1. amorphous germanium-tellurium-sulfur (17 at.% Ge, 25 at.% Te and 58 at.% S): ML-r2SCAN+rVV10 (remark: a learned potential made the glass) mass density ρ$_{m}$ 3.5 g/cm³
2. a-Si$_{18.8}$B$_{14.9}$La$_{2.5}$O$_{63.8}$: ML-r2SCAN+rVV10 (remark: a learned potential made the glass) mass density ρ$_{m}$ 2.4 g/cm³
3. Ba3SrZn8In6Ge2 (C2/m), (112) surface: ML-r2SCAN+rVV10 surface energy σ 0.8 J m-2
4. IrO$_{2}$(110)/single-layer MoS$_{2}$ junction: ML-r2SCAN+rVV10 ideal work of separation (unrelaxed) 0.5 J m-2
5. Ta2S5 (C2/m): ML-r2SCAN+rVV10 formation energy per atom -1.0 eV per atom
6. ScTiS3 (C2/m): ML-DFT (r2SCAN) shear modulus G 48 GPa
7. amorphous antimony-tellurium-sulfur (48 at.% Sb, 47 at.% Te and 5 at.% S): ML-r2SCAN+rVV10 (remark: a learned potential made the glass) elastic modulus 22 GPa
8. MgScFe2Ni3Ir (P4mm), (110) surface: ML-DFT (r2SCAN) surface energy σ 1.9 J m-2
9. Ca$_{2}$Cr$_{2}$InFeO$_{12}$ (I$\bar{4}$m2, No. 119), (100)-oriented surface: ML-DFT (r2SCAN) ionization energy 7.0 eV
10. Pu2O3 (Ia-3): ML-r2SCAN+U electron effective mass 2.6 m0
11. PdSc electrode on a-HfO$_{2}$, interfacial oxygen 7 nm⁻²: ML-DFT (r2SCAN) (remark: a learned potential made the glass) work of separation W$_{sep}$ without relaxation 4.0 J m-2
12. SnCF$_{8}$ (P$\bar{4}$2$_{1}$m, No. 113): ML-hybrid DFT (HSE06) predicted band gap 6.3 eV
13. GaAl(BO$_{3}$)$_{2}$ (P2/c, No. 13), neutral vacancy on the O sublattice, O-rich growth conditions: ML-DFT (r2SCAN) energy of formation 6.3 eV
14. Dy(IO3)3 (P21/c), (10-1) surface: ML-r2SCAN+rVV10 (remark: 4f levels left out) ionization energy 7.0 eV
15. Mg$_{2}$AsPO$_{7}$ (Cm, No. 8): ML-r2SCAN+U electron effective mass 0.5 m0
16. InAs/In$_{0.1875}$Ga$_{0.8125}$Sb interface on a (001) In$_{0.875}$Al$_{0.125}$As substrate: ML-HSE06 + spin-orbit coupling (remark: this method failed a lab check) conduction-band offset (In$_{0.1875}$Ga$_{0.8125}$Sb minus InAs) 0.9 eV